Estimated by a model fitted to DFT

## F-43m CuI(110) on I41/amd ZrSiO4(100)
surrogate r2SCAN+rVV10 results
interface separation energy: 0.56 J/m^2

## Im-3m Nb(110) on top of Pmn2_1 WTe2(001)
surrogate r2SCAN+rVV10 results
interface separation energy: 1.65 J/m^2

## I4/mmm TaNi2(110) on top of Fm-3m DyH2(110)
surrogate r2SCAN+rVV10 results
interface separation energy: 2.51 J/m^2

## P6_3/mmc Tm(10-10) on top of P4/nmm BaHI(001)
surrogate r2SCAN+rVV10 results
remark: this method failed a lab check: work of separation
interface separation energy: 0.61 J/m^2

## Cmcm HfSi2(021) on Pnma Cr3C2(001)
surrogate r2SCAN+rVV10 results
interface separation energy: 3.82 J/m^2

## P6_3/mmc Hf2S(10-12) on top of P4_32_12 Y2Ge2O7(001)
surrogate r2SCAN+rVV10 results
remark: this method failed a lab check: work of separation
interface separation energy: 2.21 J/m^2

## P3_121 IrGe4(0001) on top of P6_3mc InN(0001)A
surrogate r2SCAN+rVV10 results
remark: this method failed a lab check: work of separation
interface separation energy: 2.76 J/m^2

## P6_3/mmc Ti3SiC2(0001) on top of Fd-3m NdMg2(111)
surrogate r2SCAN+rVV10 results
interface separation energy: 3.3 J/m^2

## R-3c GaF3(01-12) on Fm-3m K2Pt(110)
surrogate r2SCAN+rVV10 results
interface separation energy: 0.81 J/m^2

## Ga(010)/Ta-terminated Ta2N(10−11) interface
surrogate r2SCAN+rVV10 results
remark: this method has passed no lab check, and failed one on pairs that react
work of interfacial separation per unit area: 3.83 J/m^2

## P6/mmm NdGa2(0001) on top of P6_3mc MoN(11-20)
surrogate r2SCAN+rVV10 results
interface separation energy: 3.25 J/m^2

## Im-3m Nb(110) on top of R-3c Ti2O3(01-12)
surrogate r2SCAN+rVV10 results
interface separation energy: 2.61 J/m^2